Surrogate-model predictions

cubic FeNi3(111)/hexagonal Pm(0001) stack
functional: ML-predicted r2SCAN+rVV10
work of separation: 3.4 J/m²

tetragonal Hf3Si2(110)/tetragonal NbP(103) stack
functional: ML-predicted r2SCAN+rVV10
work of separation: 3.9 J/m²

Im-3m V(100) on P213 PdGa(100)
functional: ML-predicted r2SCAN+rVV10
work of separation: 3.5 J/m²

Pnnm In4Te3(010) on Fm-3m BaF2(110)
functional: ML-predicted r2SCAN+rVV10
work of separation: 0.3 J/m²

pyrochlore Bi2Ru2O7(111)/α-MoGe2(001) stack
functional: ML-predicted r2SCAN+rVV10
work of separation: 3 J/m²

Cmc21 WP2(010) on P212121 ZnO2H2(001)
functional: ML-predicted r2SCAN+rVV10
remark: this method failed a lab check: work of separation
work of separation: 1.2 J/m²

Pm-3m Ni3Si(100) on I41/a SrMoO4(001)
functional: ML-predicted r2SCAN+rVV10
remark: this method failed a lab check: work of separation
work of separation: 1.2 J/m²

orthorhombic KAs(001)/cubic NaBr(100) stack
functional: ML-predicted r2SCAN+rVV10
work of separation: 0.3 J/m²